Rough figures, taken from calculations and perturbed at random.

Entry for the Ag2SiS3(001) (P2_1/c)/CdTe(100) (F-43m) heterointerface: approximate r2SCAN+rVV10 with HSE06 band edges VBO (film − the substrate) = -0.82 eV.
According to approximate r²SCAN, the unrelaxed W_sep for a Cr3Mn/amorphous SiO2 stack (remark: a learned potential made the glass) equals about 1.6 J/m².
According to approximate r2SCAN+rVV10 with HSE06 band edges, the φ_Bp for TaB2(0001) (P6/mmm) deposited on BaSiN2(010) (Cmce) (remark: this method failed a lab check: a barrier's change between two metals on one substrate) equals about 0.32 eV.
For a pair made of C on the N site and B on the Al site in aluminum nitride (AlN) (remark: B_Al–C_N(+3) has rearranged away from the named sites), the metastable E_CBM - E(+4/+3) expected from approximate HSE is about 5.40 eV.
The approximate HSE functional places the complex binding energy for neutral defects (energy cost of separating the pair) for S on N's site next to a vacancy of Al in wurtzite AlN (P63mc) (remark: S_N–v_Al can rearrange into a lower defect; v_Al can rearrange into a lower defect) at about 5.58 eV.
With the approximate r2SCAN+rVV10 with HSE06 band edges functional, the CBO (top layer − the bottom layer) for the 2D heterostructure WSeTe/WSi2N4 works out to -0.54 eV.
